Within an ML model of a dielectric-dependent hybrid+SOC, a PbZrO₃/PbSnO₃ heterostructure on a (001) KTaO₃ substrate (remark: this method failed a lab check) is found to have a hole barrier from PbZrO₃ into PbSnO₃ of 0.36 eV. Within an ML model of a dielectric-dependent hybrid+SOC, PbZrO3/PbSnO3 on SrTiO3(001) (remark: this method failed a lab check) is found to have a hole barrier from PbZrO₃ into PbSnO₃ of 0.42 eV.